# Estimates from a network trained on simulations for materials that may not exist (not calculations)

a-ZrO₂–PdW interface, interfacial oxygen 7 nm⁻²
functional: ML-r2SCAN
remark: a learned potential made the glass; this method failed a lab check
effective work function: 5.08 eV

Sc3Mo on amorphous ZrO2 with 4.5 O/nm² between them
functional: ML-r2SCAN
remark: a learned potential made the glass; this method failed a lab check
effective work function: 3.50 eV